Output of a DFT surrogate for real and hypothetical materials.

| Formula | Space group | Case | Functional | Remark | Result |
|---|---|---|---|---|---|
| tetragonal Ti<sub>2</sub>N(111)/TiSi<sub>2</sub>(111) (Fddd) interface, fit 2 | - | - | ML-r2SCAN+rVV10 | this method failed a lab check | interfacial work of separation 3.42 J m⁻² |
| Si<sub>27.3</sub>Sr<sub>11.7</sub>O<sub>50.7</sub>N<sub>10.4</sub> glass | - | - | an ML model of a learned potential | - | mass per unit volume 3.14 g cm⁻³ |
| Hf<sub>2</sub>Al<sub>2</sub>O<sub>7</sub> | Fd-3m, no. 227 | - | ML-r2SCAN+U | - | shear modulus G 125 GPa |
| Np2PdIr3 | R-3m | - | ML-r²SCAN | - | shear modulus G 74 GPa |
| tetragonal PdSe(100)/α-Cr<sub>2</sub>O<sub>3</sub>(0001) interface | - | - | ML-r2SCAN+rVV10 | this method failed a lab check | interfacial work of separation 0.93 J m⁻² |
| Pt<sub>3</sub>NiGa<sub>8</sub>Y<sub>6</sub>La<sub>18</sub> | P31m, no. 157 | - | ML-PBEsol+SOC | - | bulk resistivity at room temperature 288 μΩ·cm |
| silver hafnium nitride (AgHf₁₅N₈) | Imm2 | - | ML-r²SCAN | - | ΔH<sub>f</sub> -1.29 eV atom⁻¹ |
| Sr8TiGe3Sb6O27 | P-31m | - | ML-r²SCAN | - | shear modulus G 72 GPa |
| ML ZrS<sub>3</sub>/Ta(110) | - | - | ML-r2SCAN+rVV10 | - | rigid work of separation 5.96 J m⁻² |
| KBe<sub>2</sub>BO<sub>3</sub>F<sub>2</sub> | R-3c, no. 167 | neutral vacant beryllium site (Vac<sub>Be</sub>), Be-rich | ML-r²SCAN | - | E<sub>f</sub> 10.60 eV |
| AlZn<sub>2</sub>Ca<sub>2</sub> | Immm, no. 71 | - | ML-r²SCAN | - | shear modulus G 29.9 GPa |
| ScHo<sub>3</sub>O<sub>6</sub> | R-3, no. 148 | vacant oxygen site (Vac<sub>O</sub>) | ML-HSE | further charges may be stable; 4f levels left out | (+/0) thermodynamic transition level above the valence band edge 4.17 eV |
| Pt<sub>2</sub>CoTe<sub>2</sub> (010) | Ibam, no. 72 | - | ML-r²SCAN | - | E<sub>ads</sub> of CO (r2SCAN) -0.82 eV |
| Zr-Ta-Mg-Sc-O glass (cation ratio Zr:Ta:Mg:Sc = 42:26:18:14) | - | - | ML-r2SCAN with HSE06's shift | a learned potential made the glass; this method failed a lab check | predicted Tauc band gap 5.00 eV |
| LaCaGe<sub>4</sub> | I-4m2, no. 119 | - | ML-r²SCAN | - | shear modulus G 28.5 GPa |
| cubic CoAl<sub>2</sub>O<sub>4</sub>(111)/orthorhombic HfGeTe<sub>4</sub>(010) heterostructure | - | - | ML-r2SCAN+rVV10 with HSE06 band edges | - | VBO (CoAl<sub>2</sub>O<sub>4</sub> − HfGeTe<sub>4</sub>) -1.96 eV |
| Ca2ReZn | Fm-3m | (111) surface | ML-r²SCAN | - | surface energy per unit area 0.64 J m⁻² |
| RuMn<sub>2</sub>Si | F-43m, no. 216 | Mn–Ru antisite pair, charge: 0 | ML-r²SCAN | - | antisite pair formation energy (nearby sites) -0.21 eV |
| Au(111) on CoSi(001) (FeSi structure) | - | - | ML-r2SCAN+rVV10 | this method failed a lab check | interfacial work of separation 2.49 J m⁻² |
| MoMgSr<sub>2</sub>O<sub>6</sub> double perovskite (010) | P2<sub>1</sub>/c, no. 14 | from the bulk band edges | ML-HSE | - | ionisation energy 7.50 eV |
| ordered K<sub>0.25</sub>Na<sub>0.75</sub>N<sub>3</sub> | R3, no. 146 | - | ML-HSE | - | optical dielectric constant 2.42 |
| amorphous SiO2/HfO2 with an oxide layer of 75% Ti and 25% Bi | - | - | ML-r²SCAN | a learned potential made the glass; this method failed a lab check; the HfO2 is largely crystalline | ΔV<sub>T</sub> -0.265 V |
| Rb<sub>3</sub>SbSe<sub>4</sub> | I-43m, no. 217 | - | ML-r²SCAN | - | clamped-ion permittivity ε<sub>∞</sub> computed with the r2SCAN functional 4.05 |
| C<sub>49</sub>-TiSi<sub>2</sub>/AlN(000-1) | - | - | ML-r²SCAN | - | interfacial energy per unit area (γ<sub>int</sub>) 2.11 J m⁻² |
| BaHf<sub>0.25</sub>Ge<sub>0.75</sub>O<sub>3</sub>/SrSnO<sub>3</sub> heterostructure, strained to BaTiO<sub>3</sub> (001) | - | - | an ML model of a dielectric-dependent hybrid+SOC | this method failed a lab check | CBO (SrSnO<sub>3</sub> − BaHf<sub>0.25</sub>Ge<sub>0.75</sub>O<sub>3</sub>) 0.23 eV |
| amorphous Ho0.9Si0.1O1.55 on GaN | - | - | ML-r2SCAN with hybrid band edges | a learned potential made the glass; this method failed a lab check; 4f levels left out | electron barrier height 1.65 eV |
| amorphous Si56Ta37Al7 oxynitride with 15% N | - | - | ML-r²SCAN | a learned potential made the glass | predicted band gap including tail states 2.87 eV |
| Ba4ZrCd4Se3S7 | Pm | (10-1) surface, from the bulk band edges | ML-HSE | - | ionisation energy 5.17 eV |
| AlCuPdHf | P-3m1, no. 164 | - | ML-r²SCAN | - | shear modulus G 68 GPa |
| NaNbO<sub>3</sub>/Ca<sub>0.5</sub>Pb<sub>0.5</sub>SnO<sub>3</sub> heterostructure, strained to CaZr<sub>0.5</sub>Ge<sub>0.5</sub>O<sub>3</sub> (001) | - | - | an ML model of a dielectric-dependent hybrid+SOC | this method failed a lab check | VBO (NaNbO<sub>3</sub> − Ca<sub>0.5</sub>Pb<sub>0.5</sub>SnO<sub>3</sub>) -1.02 eV |
| V<sub>10</sub>Ti<sub>3</sub>O<sub>16</sub> | P1, no. 1 | - | ML-r2SCAN+U | - | bulk modulus K 169 GPa |
| Cu<sub>5</sub>AlSb<sub>21</sub>Te<sub>7</sub> (111) | P4mm, no. 99 | - | an ML model of the study of adsorption in HSE06+D4 (starting from r2SCAN's structures) | - | E<sub>ads</sub> of H<sub>2</sub>O (HSE06+D4) -0.72 eV |